Machine-learning estimates, not calculations

We ran ML-estimated HSE06 on the nearest-neighbour pair of N at a site normally held by O and the B-on-Hf substitution in monoclinic HfO2 [P21/c] (remark: shallow levels aren't counted) and found that its ε(+4/+3) referenced to the valence band edge is 0.94 eV.